- orthorhombic Zn3O(SO4)2 in Cmcm: ML-r2SCAN hole eff. mass 2.06 m₀
- cubic Hf(GaH4)4 in P-43m: ML-r2SCAN+rVV10 hole eff. mass 1.60 m₀
- RbAs3S5 in C2/m: ML-r2SCAN hole eff. mass 1.11 m₀
- CsGaTe2 in C2/m: ML-r2SCAN+rVV10 hole eff. mass 0.94 m₀
- BeInAsTe in P3m1: ML-r2SCAN+rVV10 hole eff. mass 0.38 m₀
- ZnAlSbTe in R3m: ML-r2SCAN+rVV10, averaged at 300 K average hole effective mass 0.41 m₀
- monoclinic FrV3O6 in C2/m: ML-r2SCAN+U hole eff. mass 3.6 m₀
- YTa2O5N in Pc: ML-r2SCAN hole eff. mass 3.9 m₀